# Values estimated by a neural network for possibly hypothetical materials (not first-principles results)

Q: What does ML-r²SCAN+rVV10 with HSE06 band edges give for monolayer WSSe (S side down) on an Al(110) electrode (remark: this method failed a lab check)?
A: The φBn is 0.31 eV.

Task: estimate the ML-r2SCAN meta-GGA result for C15H12BrNO in No. 43.
Answer: effective mass of electrons 6.2 m₀

Task: estimate the ML-r2SCAN meta-GGA result for Y3Cu3Zn2 in No. 47.
Answer: ΔHf -0.23 eV atom⁻¹

Q: What does ML-r2SCAN meta-GGA give for a dilute La impurity in platinum in No. 225?
A: The dissolution energy from the elemental solute is -2.50 eV.